compound & symmetry & functional & rigidity modulus [GPa] \\
\hline
NiV8Ti3Ge4O32 & Pm & ML-r2SCAN+U & 76 \\
NbInAg5HIr3 & Cmcm & ML-r²SCAN & 51 \\
ScPd3Li2 & P4/nmm & ML-r²SCAN & 35 \\
SbCH & P4/nmm & ML-r2SCAN+rVV10 & 23 \\
Hf3Fe5Si2Au3 & Cmcm & ML-LDA & 76 \\
ordered Ta2.5Nb0.5W2 & P4/mmm & ML-r²SCAN & 65 \\
ordered PoTe0.5SeS0.5 & P-3 & ML-r²SCAN & 12 \\
VTa2Te4 & C2/m & ML-r²SCAN & 43 \\
Pt2AuB2 & I4/mmm & ML-r²SCAN & 59 \\
Ta7Zr10C16O2 & R3m & ML-r²SCAN & 182 \\
Ge2MgCo2 & P4/mbm & ML-r²SCAN & 67 \\
Ga3Ni2Ca2 & C2 & ML-r²SCAN & 38 \\